Surrogate-model predictions

diamond-cubic C, vacancy-assisted diffusion of substitutional S on C sites, charge state -1; ML-HSE06 hybrid DFT; migration barrier: 7.45 eV
monoclinic HfO<sub>2</sub> [No. 14], Mn-vacancy pair (Mn<sub>i</sub>–V<sub>Hf</sub>); estimated HSE06 hybrid DFT (remark: shallow levels aren't counted); charge-state transition level (+3/+2) referenced to the VBM: 1.33 eV
Al2O3 [C2/m], I migration by the interstitial mechanism, θ-phase, charge -1; estimated HSE06 hybrid DFT; migration barrier: 1.02 eV
argutite (GeO<sub>2</sub>), Mg-Al pair (Mg<sub>Ge</sub>–Al<sub>Ge</sub>); ML-predicted HSE06 hybrid DFT (remark: shallow levels aren't counted); charge-state transition level (-2/-3) referenced to the VBM: 1.84 eV
2H-MoS<sub>2</sub>, K-Sb pair (K<sub>i</sub>–Sb<sub>Mo</sub>); surrogate HSE06 hybrid DFT; binding energy (E<sub>F</sub> = E<sub>v</sub> + E<sub>g</sub>/2, energy released on pairing): 0.45 eV
α-quartz SiO2 [P3221], Cu on Si's site next to Sb on Si's site; surrogate HSE06 hybrid DFT; binding energy (Cu<sub>Si</sub>[-2] + Sb<sub>Si</sub>[0] ⇌ (Cu<sub>Si</sub>-Sb<sub>Si</sub>)[-2], energy released on pairing): 2.63 eV
beta-Ga<sub>2</sub>O<sub>3</sub>, Ti-Re pair (Ti<sub>Ga</sub>–Re<sub>Ga</sub>); estimated HSE06 hybrid DFT (remark: shallow levels aren't counted); charge-state transition level (+4/+3) referenced to the VBM: 1.15 eV
ZnS [F-43m], Pt migration by the interstitial mechanism, zinc-blende, charge +2; estimated r2SCAN meta-GGA; migration barrier: 0.93 eV
4H-SiC [No. 186], Mn-O pair (Mn<sub>i</sub>–O<sub>C</sub>); estimated HSE06 hybrid DFT; binding energy (O<sub>C</sub>[+2] + Mn<sub>i</sub>[+1] ⇌ (O<sub>C</sub>-Mn<sub>i</sub>)[+3], energy released on pairing): -0.71 eV
Si, vacancy-assisted diffusion of substitutional Nb on Si sites, charge state +2; surrogate r2SCAN meta-GGA; migration barrier: 2.03 eV
cubic Cu<sub>2</sub>O [No. 224], Hf-Ga pair (Hf<sub>Cu</sub>–Ga<sub>Cu</sub>); estimated HSE06 hybrid DFT; binding energy (E<sub>F</sub> = E<sub>v</sub> + E<sub>g</sub>/2, energy released on pairing): 0.01 eV
rutile TiO<sub>2</sub>, interstitial Sn (Sn<sub>i</sub>) diffusion, charge state +2; ML-estimated r2SCAN meta-GGA; migration barrier: 1.39 eV